README: all listed values are machine-learned estimates of what the stated method would give and should not be cited as calculations or measurements. Some random noise has been added.

For a system consisting of the S-S pair (S_C–S_C) in zinc-blende silicon carbide, the surrogate HSE E_bind (neutral pair from neutral constituents, isolated defects minus complex) is about 0.7 eV.
Estimated pair binding strength (energy by which the neutral pair lies below its separate neutral constituents) for the nearest-neighbour pair of a single C adatom and the V_W defect in monolayer WS₂ (surrogate HSE): 1.88 eV.
We consider the La–As complex (La_Al–As_N) in AlN, for which the surrogate HSE E_bind for neutral pair from neutral constituents (> 0 is attractive) is -0.8 eV.
With exchange and correlation described by surrogate HSE, the E<sub>b</sub> for neutral defects (isolated defects minus complex) for the Na-Ag pair (Na<sub>Hf</sub>–Ag<sub>Hf</sub>) in monoclinic HfO<sub>2</sub> (P2<sub>1</sub>/c) is 0.00 eV.
In the case of Bi on Se's site next to Li on Zn's site in zinc-blende ZnSe (F-43m), the E_bind (> 0 is attractive) for neutral pair from neutral constituents from surrogate HSE is 0.8 eV.
Question: For Ca on Si's site next to interstitial vanadium in 3C-SiC (F-43m), what is the binding energy (positive if they attract) (between neutral defects) in surrogate HSE? Answer: 3.1 eV.
Applied to substitutional cobalt on the gallium site next to a sodium interstitial in CuAu-I ordered InGaAs2 (alloy in an ordered configuration), surrogate HSE gives the association energy (neutral pair from neutral constituents, energy cost of separating the pair) as 0.7 eV.
Entry for the O<sub>i</sub>–Br<sub>C</sub> complex in diamond (carbon): surrogate HSE binding energy of the complex for neutral defects (energy released on pairing) = 4.35 eV.
We consider the niobium–copper complex (Nb(i)–Cu(Ti)) in tetragonal TiSrO3 (I4/mcm), for which the surrogate HSE association energy (positive = bound) for neutral defects is 8.28 eV.
For the complex formed by As replacing O and a missing O atom (AsO–VO) in hexagonal lanthanum oxide (P-3m1), the surrogate HSE E_bind (neutral pair from neutral constituents, energy released on pairing) is 3.1 eV.
Density functional theory with surrogate HSE puts the binding energy (positive if they attract) (between neutral defects) for the hafnium interstitial paired with the hydrogen interstitial in cubic BAs at about 2.06 eV.
If you need the binding energy (positive if they attract) (between neutral defects) for a complex of the copper interstitial and the niobium interstitial in ZB indium(III) phosphide, surrogate HSE gives about 0.6 eV.
Our surrogate HSE estimate of the complex binding energy (energy cost of separating the pair) for neutral defects for a vacancy of Sn next to La on Sn's site in rutile SnO2 (P42/mnm) is about -0.02 eV.
The surrogate HSE result for the E$_{bind}$ for neutral defects (> 0 is attractive) of the complex formed by a vacant Hf site and Na on the Si site in zircon-type HfSiO$_{4}$ is 2.7 eV.
The surrogate HSE functional places the binding energy (positive if they attract) (between neutral defects) for the (Pd(Sn) + As(O)) complex in tetragonal SnO at 1.09 eV.
